## C22H8F8 [Fddd, orthorhombic]
ML-r2SCAN+rVV10 results
mean electron mass: 3 m_e

## CaZnSbH [P3m1, trigonal]
ML-r²SCAN results
mean electron mass: 0.4 m_e